compound; space group; system; theory; valence band maximum below the vacuum level [eV]
trigonal ScBeCuO4; #143; (0001) facet; ML-r²SCAN; 7.0